According to ML-r²SCAN+rVV10, C14H20O2S in P1 has a rigidity modulus of 5.1 GPa.

At the ML-r²SCAN level, a crystalline Pd electrode on a-HfSiO4 (remark: a learned potential made the glass) shows a work per unit area to separate the interface without relaxation of 0.64 J/m2.

According to ML-HSE, SiMgLaTiOxNy glass (Si:Mg:La:Ti = 39:26:23:12, O:N = 69:31) (remark: a learned potential made the glass) has a predicted energy gap including band tails of 3.58 eV.

At the ML-r²SCAN+rVV10 level, amorphous Ta62Ga24W14 oxide (remark: a learned potential made the glass) shows a density ρ of 6.63 g/cm^3.

At the ML-r²SCAN level, the (102) surface plane of Pt2PdAl in P4/mmm shows a r²SCAN adsorption energy of F of -0.93 eV.

According to ML-r²SCAN, Co2NiPt5Rh6W in Fmmm has an ωp of 4.19 eV.

According to ML-HSE06 + spin-orbit coupling, the interface of Mg0.3125Hg0.6875S with Hg0.5Zn0.3125Cd0.0625Mg0.125S, strained to InP (001) (remark: this method failed a lab check) has a barrier height for electrons going from Hg0.6875Mg0.3125S to Hg0.5Zn0.3125Cd0.0625Mg0.125S of 0.19 eV.

According to ML-r²SCAN, Ac2HfBe2B25 in Cmce (remark: without LO-TO splitting) has a highest optical phonon frequency at Γ of 1144 cm^-1.

According to an ML model of a learned potential, Si0.1As0.34Sb0.16Te0.4 glass has a density ρ of 5.19 g/cm^3.

According to ML-HSE06 + spin-orbit coupling, the interface of In0.125Al0.0625Ga0.8125As with Mg0.8125Cd0.1875Se, strained to GaAs (110) (remark: this method failed a lab check) has a barrier height for holes going from In0.125Al0.0625Ga0.8125As to Cd0.1875Mg0.8125Se of 1.51 eV.

At the ML-r²SCAN+rVV10 level, the (110) surface plane of SrCaDy2SnO7 in Pm-3m shows a surface energy σ of 1.30 J/m2.

According to ML-r²SCAN+rVV10 with HSE06 band edges, the ZnSe(100) [F-43m]/TeO2(101) [P41212] heterointerface has a barrier height for holes going from ZnSe to TeO2 of 1.91 eV.